Rough figures, taken from calculations and perturbed at random.

The approximate DFT-HSE06 number for the binding energy for Si_{Hf}^+ + Sr_{Hf}^0 → (Si_{Hf}–Sr_{Hf})^+ (isolated defects minus complex) of the complex formed by substitutional Si on the Hf site and substitutional Sr on the Hf site in baddeleyite-type hafnium oxide (remark: the host may rearrange around Si_Hf–Sr_Hf(+1); a lower state of Si_Hf–Sr_Hf(+1) may be missing; the host may rearrange around Sr_Hf(0)) is 1.80 eV.
For the complex formed by substitutional Si on the Hf site and interstitial O in ferroelectric orthorhombic hafnium oxide, the binding energy for EF = Ev + Eg/2 (isolated defects minus complex) expected from approximate DFT-HSE06 is 0.96 eV.
Approximate DFT-HSE06 binding energy for Sc_{Si}^- + Va_{C}^0 → (Sc_{Si}–Va_{C})^- (isolated defects minus complex) for the complex formed by substitutional Sc on the Si site and a vacant C site in 4H-silicon carbide (P63mc): about 2.4 eV.
For the complex formed by substitutional Si on the Al site and substitutional Sr on the La site in rhombohedral lanthanum aluminate (R-3c), the binding energy for n-type limit, EF = Ec (isolated defects minus complex) expected from approximate DFT-HSE06 is about 0.4 eV.
Within approximate DFT-r2SCAN, the binding energy for S_{N}^+ + S_{N}^+ → (S_{N}–S_{N})^2+ (isolated defects minus complex) for S on N's site next to S on N's site in wurtzite AlN (P63mc) comes to -0.59 eV.
With exchange and correlation described by approximate DFT-r2SCAN, the binding energy for F_{O}^- + Hf_{Al}^0 → (F_{O}–Hf_{Al})^- (isolated defects minus complex) for the complex formed by substitutional F on the O site and substitutional Hf on the Al site in sapphire (alumina) is about 2.53 eV.
The predicted binding energy for EF = Ev + Eg/2 (isolated defects minus complex) for the complex formed by substitutional F on the O site and substitutional N on the O site in cubic yttrium oxide, using approximate DFT-HSE06, is 0.36 eV.
The approximate DFT-r2SCAN number for the binding energy for N_{O}^- + H_{i}^+ → (N_{O}–H_{i})^0 (isolated defects minus complex) of the complex formed by substitutional N on the O site and interstitial H in β-gallium oxide is 1.5 eV.
The approximate DFT-r2SCAN number for the binding energy for Nb_{Hf}^- + Si_{Hf}^- → (Nb_{Hf}–Si_{Hf})^2- (isolated defects minus complex) of the complex formed by substitutional Nb on the Hf site and substitutional Si on the Hf site in monoclinic hafnium oxide (P21/c) is about -0.20 eV.
Q: What is the approximate DFT-HSE06 binding energy for n-type limit, EF = Ec (isolated defects minus complex) for Nb on Ti's site next to interstitial H in anatase TiO2 (I41/amd)? A: about -0.13 eV.
In the approximate DFT-HSE06 description of the complex formed by substitutional Zn on the Ga site and a vacant As site in zinc-blende gallium arsenide (remark: v_As can rearrange into a lower defect), the binding energy for Zn_{Ga}^- + Va_{As}^+ → (Zn_{Ga}–Va_{As})^0 (isolated defects minus complex) is 0.55 eV.
Next is the complex formed by a vacant Zn site and interstitial H in zinc-blende ZnS (F-43m), where approximate DFT-HSE06 puts the binding energy for Va_{Zn}^2- + H_{i}^+ → (Va_{Zn}–H_{i})^- (isolated defects minus complex) at about 2.21 eV.
Result for the complex formed by substitutional Al on the Ga site and substitutional F on the O site in β-gallium oxide (C2/m), approximate DFT-HSE06 level, binding energy for Al_{Ga}^0 + F_{O}^+ → (Al_{Ga}–F_{O})^+ (isolated defects minus complex): -0.15 eV.
Q: What is the approximate DFT-HSE06 binding energy for EF = Ev + Eg/2 (isolated defects minus complex) for the complex formed by substitutional S on the As site and substitutional Si on the As site in zinc-blende gallium arsenide? A: 0.41 eV.
For a system consisting of Hf on Al's site next to interstitial N in wurtzite AlN (P63mc), the approximate DFT-HSE06 binding energy for Hf_{Al}^+ + N_{i}^0 → (Hf_{Al}–N_{i})^+ (isolated defects minus complex) is about 0.97 eV.
Our approximate DFT-r2SCAN estimate of the binding energy for As_{N}^0 + Va_{Ga}^2- → (As_{N}–Va_{Ga})^2- (isolated defects minus complex) for the complex formed by substitutional As on the N site and a vacant Ga site in alpha-gallium nitride (remark: As_N–v_Ga can rearrange into a lower defect) is 2.42 eV.
